{"formula": "AlSiO3(OH) phase Egg", "xc": "ML-r2SCAN", "shear modulus G [GPa]": 139}
{"formula": "Zn2GeN2", "sg": "I41/amd", "xc": "ML-r2SCAN", "shear modulus G [GPa]": 52}
{"formula": "Ti2MoZn", "sg": "P1, No. 1", "xc": "ML-r2SCAN", "shear modulus G [GPa]": 53}
{"formula": "Cr2Zn3Ga3", "sg": "R32, No. 155", "xc": "ML-r2SCAN", "shear modulus G [GPa]": 59}
{"formula": "Li2CuSn", "sg": "F-43m", "xc": "ML-r2SCAN", "shear modulus G [GPa]": 37}
{"formula": "Hg2BaNb2O7", "sg": "Cmcm", "xc": "ML-r2SCAN", "shear modulus G [GPa]": 45}
{"formula": "CaCuTeIrSe2O10", "sg": "P1", "xc": "ML-r²SCAN+U+rVV10", "shear modulus G [GPa]": 28}
{"formula": "Ca3Ti7Mn2Si3Pt6", "sg": "P1, No. 1", "xc": "ML-r2SCAN", "shear modulus G [GPa]": 55}